Estimates, from a fitted model

For each compound: ML-estimated bandgap [eV]; ML-estimated Debye temperature Θ_D [K]; ML-estimated formation enthalpy [eV atom⁻¹]; ML-estimated volume per atom [Å³]; ML-estimated CTE [10⁻⁶/K]
C2/m Sr2MgFe2O6: 2.2, 463, -2.54, 12.8, 10.6
Al4GeSe7: 2.9, 248, -0.95, 25, 9.8
NbMn2HgSe5: 1.2, 178, -0.72, 24, 12.4
SnKPSe4: 1.9, 159, -0.56, 29, 23.8
DyGa3Te6: 0.71, 184, -0.75, 31, 13.0
Rb2NaInCl6: 4.6, 205, -1.95, 28, 32.6
P213 K3ClO3: 4.2, 255, -1.27, 20, 41.9
P21/m Li2Dy2Se2W3O17: 4.0, 318, -2.32, 12.8, 13.2
CsSb3F10: 5.1, 192, -2.52, 18.0, 26.6
Mg2Dy3Rb3Se8: 2.8, 205, -1.85, 29, 17.3
MoBr2S2: 1.8, 160, -0.60, 27, 26.7
I-42d CuGa0.81In0.19Te2: 1.2, 220, -0.35, 27, 9.6
Bi2Ge2SeTe4: 0.39, 171, -0.27, 29, 17.5
BaCdSeO: 2.5, 215, -1.89, 24, 12.8
P63/m Nd3MoCl3O6: 3.1, 339, -3.04, 15.5, 12.6
Zn0.86Cd0.14O: 2.9, 388, -1.72, 12.5, 4.3
TaIn0.91Ni0.09O4: 4.6, 449, -2.63, 11.9, 4.8
Ag0.2Rb0.8AsSe2: 1.7, 156, -0.58, 30, 26.4
F-43m Al0.12Ga0.38In0.5P0.8As0.2: 1.9, 337, -0.44, 23, 5.6
PdCu2CsS4: 1.2, 221, -0.55, 22, 19.3
Hg3PbO4: 2.1, 147, -0.65, 17.1, 16.7
AlVTe1.18W0.82O8: 2.8, 354, -2.17, 13.0, 10.3
In0.05Ga0.95Sb: 0.66, 265, -0.21, 29, 6.5
RbNd0.1La0.9S2: 3.7, 244, -2.13, 30, 15.6
BiCsO6Ti2: 3.2, 339, -2.63, 14.1, 8.8
Ni2V2MgO8: 2.2, 549, -2.19, 11.0, 9.1
LaVO1.5Se1.5: 0.57, 295, -2.44, 17.1, 12.3
In2AgPSe2: 1.2, 199, -0.44, 27, 4.8
Co4O3: 1.7, 417, -1.04, 10.3, 11.5
ZnSr2P2: 1.7, 314, -1.04, 25, 13.5
Hg3Sn2Cs2S8: 2.6, 147, -0.67, 29, 19.0
Cd0.02Ca0.98GaSiF: 1.0, 386, -1.68, 18.0, 16.6